# Estimates from a network trained on simulations for real and hypothetical materials (not simulated directly)

Fr2KCl3 in P-3m1, K vacancy (V_K) diffusion, ion charge: 1, path: the easiest by ML-HSE06 on a learned potential's paths -> activation energy for migration 0.63 eV
RuB2 in Amm2, B vacancy (V_B) diffusion, path: the easiest by ML-r2SCAN on a learned potential's paths -> activation energy for migration 0.89 eV
TlIn3P4 in P-43m, migration of the In interstitial, ion charge: 3, path: the easiest by ML-r2SCAN on a learned potential's paths -> activation energy for migration 0.92 eV
Mg2Ga5GeB2 in P4/mbm, migration of the Ga interstitial, path: the easiest by ML-r2SCAN on a learned potential's paths -> activation energy for migration 0.19 eV
Sr2AlGeBO6 in Pnma, O vacancy (V_O) diffusion, ion charge: 2, path: the easiest by ML-r2SCAN on a learned potential's paths -> activation energy for migration 0.75 eV
YV3O9 in P21/m, Y migration by the vacancy mechanism, charge: 3, path: the easiest by ML-HSE06 on a learned potential's paths -> activation energy for migration 2.53 eV
Lu2Ir2O7 in P41212, Lu vacancy (V_Lu) diffusion, ion charge: 3, path: the easiest by ML-r2SCAN on a learned potential's paths -> activation energy for migration 2.34 eV
Ta5V21As14O5 in C2/m, O vacancy (v_O) diffusion, path: the easiest by ML-r2SCAN on a learned potential's paths -> activation energy for migration 2.47 eV
Fr2USnO6 in P1, O migration by the vacancy mechanism, charge: -2, path: the easiest by ML-r2SCAN on a learned potential's paths -> activation energy for migration 0.73 eV
Ag2SnGeS4 in Pmn21, migration of the Sn interstitial, ion charge: 2, path: the easiest by ML-HSE06 on a learned potential's paths -> activation energy for migration 0.43 eV
Ti in P6/mmm, Ti vacancy (V_Ti) diffusion, path: the easiest by ML-r2SCAN on a learned potential's paths -> activation energy for migration 0.51 eV
YMgZn4In2 in Pmma, Zn vacancy (V_Zn) diffusion, path: the easiest by ML-r2SCAN on a learned potential's paths -> activation energy for migration 0.47 eV
Co14Ni in Pmc21, Ni migration by the interstitial mechanism, path: the easiest by ML-r2SCAN on a learned potential's paths -> activation energy for migration 0.35 eV
Zr2AgN in P63/mmc, migration of the N interstitial, path: the easiest by ML-r2SCAN on a learned potential's paths -> activation energy for migration 1.39 eV
CsErSe2 in P63/mmc, Cs migration by the interstitial mechanism, charge: 1, path: the easiest by ML-HSE06 on a learned potential's paths -> activation energy for migration 0.15 eV
ZnSbGaO4 in R3m, migration of the Zn interstitial, ion charge: 2, path: the easiest by ML-r2SCAN on a learned potential's paths -> activation energy for migration 0.53 eV